Machine-learning estimates, not calculations

ML-r2SCAN+rVV10 predicts that the tetragonal Mo₂B(001)/hexagonal AuSn(10-10) interface has a work of separation (WoS) of 2.95 J/m^2.

ML-r2SCAN+rVV10 gives the Ga(010)–TiO₂(100) (rutile type) interface (remark: this method failed a lab check: a work of adhesion's change between two substrates) an interfacial cleavage energy of 0.53 J/m^2.

ML-r2SCAN+rVV10 predicts that the hexagonal TaSi₂(10-11)/hexagonal CoSn(0001) interface has a work of separation (WoS) of 4.1 J/m^2.

ML-r2SCAN+rVV10 gives the cubic Pd₁₃Te₃(111)/hexagonal Ta₂AlC(0001) interface a work of separation (WoS) of 4.6 J/m^2.

ML-r2SCAN+rVV10 predicts that the tetragonal RuO₂(110)/cubic ScPtSb(110) interface (remark: this method failed a lab check: work of separation) has a work of separation (WoS) of 2.83 J/m^2.

ML-r2SCAN+rVV10 predicts that the cubic V₃Si(111)/cubic AcH₂(111) interface has a work of separation (WoS) of 2.04 J/m^2.

ML-r2SCAN+rVV10 predicts that the tetragonal TaP(001)/monoclinic HfTe₃(001) interface has a work of separation (WoS) of 2.83 J/m^2.

ML-r2SCAN+rVV10 gives the monoclinic Ag₂SiS₃(001)/tetragonal Ag₂BaGeS₄(001) interface a work of separation (WoS) of 0.58 J/m^2.